Neural-network predictions.

Calculations on S6O18 (R-3) (at 300 K) with ML-r2SCAN yield a lattice thermal conductivity without isotope scattering of 2.51 W/(m K).
Calculations on a-SiO$_{2}$/(Ca,Pr)O$_{x}$/a-HfO$_{2}$ (Ca:Pr = 50:50 in the interlayer) with ML-r2SCAN (remark: a learned potential made the glass; this method failed a lab check; the HfO2 is largely crystalline) yield a V$_{t}$ shift of -0.777 V.
With ML-r2SCAN, we obtain for the GeMgPb$_{2}$(010) surface (Cmcm) an electron work function of 3.96 eV.
With ML-HSE06 + SOC, we obtain for the interface of Zn$_{x}$Cd$_{1-x}$Se (x = 0.375) with AlAs$_{1-x}$P$_{x}$ (x = 0.1875), (001) orientation, at the in-plane lattice constant of GaAs (remark: this method failed a lab check) a barrier height for electrons going from the first layer to the second layer of 0.60 eV.
With ML-HSE06 + SOC, we obtain for In0.75Al0.25As/AlAs0.75Sb0.25 on Si0.75Ge0.25(110) (remark: this method failed a lab check) a barrier height for holes going from the first layer to the second layer of 0.22 eV.
Calculations on PtCoO$_{2}$(01$\bar{1}$2) (R$\bar{3}$m)/Ti$_{2}$AlC(0001) (P6$_{3}$/mmc) with ML-r²SCAN+rVV10 (remark: this method failed a lab check) yield a work of separation of 4.91 J/m².
With ML-r2SCAN, we obtain for a neutral vacancy on the Se sublattice in O$_{5}$Se$_{2}$Zn (Pbcn) (Se-rich) a formation energy E$_{f}$ of 4.02 eV.
Calculations on B vacancy in Ag2B2OS3 (P-4m2) with ML-HSE06 (remark: further charges may be stable) yield an ε(1+/0) − E$_{v}$ of 0.37 eV.
With ML-r²SCAN with HSE06 band edges, we obtain for Ti2Pd on CdZnTe2(001) (remark: this method failed a lab check) a barrier height Φ$_{Bn}$ of 0.64 eV.
With ML-HSE06, we obtain for Br$_{4}$NbORb (C2) an electronic part of the relative permittivity (ε$_{el}$) of 3.81.
Calculations on ordered Cu$_{3}$VSe$_{0.5}$S$_{3.5}$ (R3m) with ML-r²SCAN+rVV10 yield a shear modulus of 27.0 GPa.
With ML-r2SCAN, we obtain for Bi$_{3}$C$_{4}$Sc$_{7}$TiZr (P321) a predicted energy gap of 0.00 eV.
Calculations on K$_{2}$PtS$_{2}$(001) (Immm) covered by ZnGa$_{2}$O$_{4}$(110) (Fd$\bar{3}$m) with ML-r²SCAN+rVV10 with HSE06 band edges yield a barrier height for holes going from the film to the substrate of -3.57 eV.
With ML-r2SCAN, we obtain for the Be$_{4}$HfO$_{8}$Si(100) surface (P2$_{1}$/c) an ionization potential of 7.21 eV.
With ML-r²SCAN+D4, we obtain for Mo2V (P-3m1) a predicted energy gap of 0.00 eV.
Calculations on ordered Ba$_{1.875}$Sr$_{0.125}$SnO$_{4}$ (Cm) with ML-r2SCAN yield an E$_{form}$ of -2.59 eV/atom.